Estimated by a model fitted to DFT

Q: What does surrogate HSE06 hybrid DFT give for B on the Si site neighboring As on the O site (B<sub>Si</sub>–As<sub>O</sub>) in low quartz (SiO<sub>2</sub>) (remark: shallow levels aren't counted)?
A: The (-1/-2) charge transition level above the VBM is 5.8 eV.

Task: estimate the estimated HSE06 hybrid DFT result for C on the Al site neighboring As on the Al site (C<sub>Al</sub>–As<sub>Al</sub>) in alpha-Al<sub>2</sub>O<sub>3</sub> (remark: shallow levels aren't counted).
Answer: (-3/-5) charge transition level above the VBM 6.61 eV

Q: What does estimated HSE06 hybrid DFT give for Si on the N site neighboring Si on the Al site (Si<sub>N</sub>–Si<sub>Al</sub>) in AlN?
A: The binding energy for Fermi energy at the valence band edge (energy cost of separating the pair) is -1.09 eV.

Task: estimate the ML-predicted HSE06 hybrid DFT result for Te migration by the vacancy mechanism in ZnO (P63mc) (wurtzite, on O's site, paired with a vacancy of O, charge +1).
Answer: migration barrier 2.55 eV

Q: What does ML-estimated r2SCAN meta-GGA give for interstitial vanadium diffusion in zinc blende BAs (+3 charge state)?
A: The migration barrier is 2.39 eV.

Task: estimate the ML-predicted HSE06 hybrid DFT result for In on the Ga site neighboring Cd on the Ga site (In<sub>Ga</sub>–Cd<sub>Ga</sub>) in GaAs.
Answer: binding energy for Fermi energy at the valence band edge (energy cost of separating the pair) -0.03 eV

Task: estimate the ML-estimated HSE06 hybrid DFT result for B on the Si site neighboring As on the C site (B<sub>Si</sub>–As<sub>C</sub>) in 4H-SiC.
Answer: binding energy for As<sub>C</sub><sup>•</sup> + B<sub>Si</sub>′ ⇌ (As<sub>C</sub>-B<sub>Si</sub>)<sup>×</sup> (energy cost of separating the pair) 1.58 eV

Task: estimate the ML-HSE06 hybrid DFT result for N on the O site neighboring C on the Ti site (N<sub>O</sub>–C<sub>Ti</sub>) in anatase (TiO<sub>2</sub>).
Answer: binding energy for neutral defects (energy cost of separating the pair) 1.27 eV

Q: What does ML-estimated HSE06 hybrid DFT give for Ti on the Hf site neighboring I on the O site (Ti<sub>Hf</sub>–I<sub>O</sub>) in monoclinic HfO<sub>2</sub> (remark: shallow levels aren't counted)?
A: The (+7/+5) charge transition level above the VBM is 0.18 eV.

Q: What does ML-estimated r2SCAN meta-GGA give for interstitial Ru (Ru<sub>i</sub>) diffusion in InP (+1 charge state)?
A: The migration barrier is 0.86 eV.

Task: estimate the ML-estimated HSE06 hybrid DFT result for a Fe interstitial neighboring a C interstitial (Fe<sub>i</sub>–C<sub>i</sub>) in beta-Ga<sub>2</sub>O<sub>3</sub>.
Answer: binding energy for C<sub>i</sub><sup>••</sup> + Fe<sub>i</sub><sup>••</sup> ⇌ (C<sub>i</sub>-Fe<sub>i</sub>)<sup>••••</sup> (energy cost of separating the pair) -1.19 eV

Q: What does ML-HSE06 hybrid DFT give for Te on O's site next to interstitial Be in Si2N2O (Cmc21)?
A: The binding energy for Fermi energy at the conduction band edge (energy cost of separating the pair) is 0.88 eV.

Q: What does ML-predicted HSE06 hybrid DFT give for Zn on the Hf site neighboring Mn on the Hf site (Zn<sub>Hf</sub>–Mn<sub>Hf</sub>) in monoclinic ordered Hf<sub>0.5</sub>Zr<sub>0.5</sub>O<sub>2</sub> (No. 7) (alloy in an ordered configuration)?
A: The binding energy for Mn<sub>Hf</sub><sup>×</sup> + Zn<sub>Hf</sub>′′ ⇌ (Mn<sub>Hf</sub>-Zn<sub>Hf</sub>)′′ (energy cost of separating the pair) is 0.23 eV.

Task: estimate the ML-predicted HSE06 hybrid DFT result for interstitial C neighboring substitutional Pd (C<sub>i</sub>–Pd<sub>C</sub>) in cubic C (No. 227) (remark: shallow levels aren't counted).
Answer: acceptor ionization energy (0/-1) 2.95 eV

Task: estimate the ML-predicted HSE06 hybrid DFT result for Ti on the Mg site neighboring Ni on the Mg site (Ti<sub>Mg</sub>–Ni<sub>Mg</sub>) in MgO.
Answer: binding energy for Ni<sub>Mg</sub><sup>•</sup> + Ti<sub>Mg</sub><sup>••</sup> ⇌ (Ni<sub>Mg</sub>-Ti<sub>Mg</sub>)<sup>•••</sup> (energy cost of separating the pair) -0.82 eV

Q: What does ML-predicted HSE06 hybrid DFT give for W on the Zr site neighboring In on the Zr site (W<sub>Zr</sub>–In<sub>Zr</sub>) in monoclinic ZrO<sub>2</sub> (No. 14)?
A: The binding energy for neutral defects (energy cost of separating the pair) is 3.26 eV.

Q: What does ML-predicted HSE06 hybrid DFT give for Fe on the Cu site neighboring Cl on the O site (Fe<sub>Cu</sub>–Cl<sub>O</sub>) in cubic Cu<sub>2</sub>O (No. 224)?
A: The binding energy for Cl<sub>O</sub><sup>•</sup> + Fe<sub>Cu</sub><sup>•</sup> ⇌ (Cl<sub>O</sub>-Fe<sub>Cu</sub>)<sup>••</sup> (energy cost of separating the pair) is -0.6 eV.

Task: estimate the ML-predicted HSE06 hybrid DFT result for K on Zn's site next to Ti on Zn's site in zinc-blende ZnS (F-43m).
Answer: binding energy for Fermi energy at the valence band edge (energy cost of separating the pair) 0.7 eV

Task: estimate the ML-predicted HSE06 hybrid DFT result for Au on Si's site next to interstitial Ni in diamond cubic Si (Fd-3m).
Answer: binding energy for neutral defects (energy cost of separating the pair) 0.64 eV

Q: What does ML-predicted HSE06 hybrid DFT give for Mg on Ge's site next to Ni on Ge's site in rutile GeO2 (P42/mnm) (remark: shallow levels aren't counted)?
A: The (-1/-2) charge transition level above the VBM is 1.52 eV.

Task: estimate the ML-estimated HSE06 hybrid DFT result for an O interstitial neighboring a Co interstitial (O<sub>i</sub>–Co<sub>i</sub>) in Ge.
Answer: binding energy for Co<sub>i</sub><sup>•</sup> + O<sub>i</sub><sup>×</sup> ⇌ (Co<sub>i</sub>-O<sub>i</sub>)<sup>•</sup> (energy cost of separating the pair) 0.35 eV

Task: estimate the surrogate r2SCAN meta-GGA result for interstitial Ge (Ge<sub>i</sub>) diffusion in zircon-type ZrSiO<sub>4</sub> (+2 charge state).
Answer: migration barrier 0.71 eV

Task: estimate the ML-HSE06 hybrid DFT result for a H interstitial neighboring In on the Y site (H<sub>i</sub>–In<sub>Y</sub>) in C-type Y<sub>2</sub>O<sub>3</sub> (remark: shallow levels aren't counted).
Answer: (-1/-2) charge transition level below the CBM 0.14 eV